Estimated by a model fitted to DFT

Task: estimate the ML-estimated r²SCAN+rVV10 result for P63mc ZnS(0001)B on P-3m1 SnS2(0001).
Answer: work per unit area to separate the interface into two free surfaces 0.12 J m-2

Q: What does ML-estimated r²SCAN+rVV10 give for P6/mmm AlB2(10-11) on Pm-3m MgPd(111)?
A: The work per unit area to separate the interface into two free surfaces is 2.52 J m-2.

Q: What does ML-estimated r²SCAN+rVV10 give for the Pu2C3-type Y<sub>2</sub>C<sub>3</sub>(100)/cubic BaZrO<sub>3</sub>(100) interface (remark: this method failed a lab check: work of separation)?
A: The work per unit area to separate the interface into two free surfaces is 1.74 J m-2.

Q: What does ML-estimated r²SCAN+rVV10 give for the A15 Nb<sub>3</sub>Te(110)/HfO<sub>2</sub>(010) (Pbca) interface (remark: this method failed a lab check: work of separation)?
A: The work per unit area to separate the interface into two free surfaces is 2.46 J m-2.

Task: estimate the ML-estimated r²SCAN+rVV10 result for Cmc21 Ca3Ti2O7(100) on Pm-3m CsPbCl3(100).
Answer: work per unit area to separate the interface into two free surfaces 0.88 J m-2

Q: What does ML-estimated r²SCAN+rVV10 give for C2/m Ni3Sn4(001) on P6/mmm ThNi2(0001)?
A: The work per unit area to separate the interface into two free surfaces is 3.26 J m-2.

Task: estimate the ML-estimated r²SCAN+rVV10 result for the MAX-phase Zr<sub>2</sub>InN(0001)/cubic TbHg(110) interface.
Answer: work per unit area to separate the interface into two free surfaces 2.81 J m-2

Task: estimate the ML-estimated r²SCAN+rVV10 result for the CsCl-type SmRh(111)/cubic InP(111)B interface (remark: this method failed a lab check: work of separation).
Answer: work per unit area to separate the interface into two free surfaces 2.78 J m-2

Q: What does ML-estimated r²SCAN+rVV10 give for P3121 IrGe4(0001) on P63/mmc MoTe2(0001) (remark: this method failed a lab check: work of separation)?
A: The work per unit area to separate the interface into two free surfaces is 0.77 J m-2.

Q: What does ML-estimated r²SCAN+rVV10 give for the cubic LuMg(100)/tetragonal HfSiS(001) interface?
A: The work per unit area to separate the interface into two free surfaces is 1.76 J m-2.

Q: What does ML-estimated r²SCAN+rVV10 give for the tetragonal NbAs(001)/hexagonal NiSb(10-10) interface?
A: The work per unit area to separate the interface into two free surfaces is 2.66 J m-2.

Q: What does ML-estimated r²SCAN+rVV10 give for the M'-GdTaO<sub>4</sub>(001)/rhombohedral ZnPtF<sub>6</sub>(01-12) interface?
A: The work per unit area to separate the interface into two free surfaces is 1.11 J m-2.

Task: estimate the ML-estimated r²SCAN+rVV10 result for the C15 ZrW<sub>2</sub>(100)/scheelite CaWO<sub>4</sub>(001) interface (remark: this method failed a lab check: work of separation).
Answer: work per unit area to separate the interface into two free surfaces 2 J m-2

Q: What does ML-estimated r²SCAN+rVV10 give for Pm-3m ScPt(110) on P-62m Pt2Ge(10-11)?
A: The work per unit area to separate the interface into two free surfaces is 3.2 J m-2.

Q: What does ML-estimated r²SCAN+rVV10 give for Fm-3m TaC(100) on R-3m NaRhO2(10-14) (remark: this method failed a lab check: work of separation)?
A: The work per unit area to separate the interface into two free surfaces is 2.85 J m-2.

Q: What does ML-estimated r²SCAN+rVV10 give for the fcc Cu(111)/fcc Th(110) interface?
A: The work per unit area to separate the interface into two free surfaces is 2.67 J m-2.